Machine-learning estimates, not calculations

ML-estimated HSE gives Ag on Al's site next to C on N's site in wurtzite AlN (P63mc) an association energy (> 0 is attractive) for Ag_{Al}^{+1} + C_{N}^{+1} + h⁺ -> (Ag_{Al}–C_{N})^{+3} of 4.27 eV.

ML-estimated HSE gives the Hf_{Zr}–Fe_{Zr} pair in monoclinic ZrO2 an association energy (> 0 is attractive) for n-type limit, EF = Ec of 0.02 eV.

surrogate HSE gives the Co_{i}–Fe_{Al} pair in corundum (Al2O3) an association energy (> 0 is attractive) for Fe_{Al}^{0} + Co_{i}^{+2} -> (Fe_{Al}–Co_{i})^{+2} of 0.33 eV.

estimated HSE gives the Li_{i}–Cl_{i} pair in GaN an association energy (> 0 is attractive) for Cl_{i}^{0} + Li_{i}^{+1} -> (Cl_{i}–Li_{i})^{+1} of 0.42 eV.

estimated HSE predicts that the V_{Si}–Ge_{C} pair in 4H-SiC has an association energy (> 0 is attractive) for Ge_{C}^{+1} + V_{Si}^{0} -> (Ge_{C}–V_{Si})^{+1} of 3.35 eV.

ML-predicted HSE predicts that Br on O's site next to interstitial F in α-quartz SiO2 (P3221) has an association energy (> 0 is attractive) for EF = Ev + Eg/2 of 2.19 eV.

surrogate HSE gives the Si_{O}–Nb_{Sn} pair in rutile SnO2 an association energy (> 0 is attractive) for neutral pair from neutral constituents of 1.34 eV.

ML-HSE predicts that the Sc_{Hf}–N_{O} pair in monoclinic HfO2 has an association energy (> 0 is attractive) for N_{O}^{+4} + Sc_{Hf}^{0} -> (N_{O}–Sc_{Hf})^{+4} of 1.66 eV.

ML-predicted HSE gives the Sb_{Si}–Ag_{Si} pair in Si an association energy (> 0 is attractive) for Ag_{Si}^{-2} + Sb_{Si}^{+1} -> (Ag_{Si}–Sb_{Si})^{-1} of 1.09 eV.

ML-predicted HSE gives Mg on In's site next to Te on O's site in bixbyite In2O3 (Ia-3) an association energy (> 0 is attractive) for Mg_{In}^{-1} + Te_{O}^{+2} -> (Mg_{In}–Te_{O})^{+1} of 1.74 eV.

ML-predicted HSE gives the Cr_{i}–P_{N} pair in sinoite (Si2N2O) an association energy (> 0 is attractive) for EF = Ev + Eg/2 of 0.5 eV.

ML-predicted HSE gives Cu on Ga's site next to interstitial Ga in β-Ga2O3 (C2/m) an association energy (> 0 is attractive) for Cu_{Ga}^{0} + Ga_{i}^{+3} -> (Cu_{Ga}–Ga_{i})^{+3} of 1.01 eV.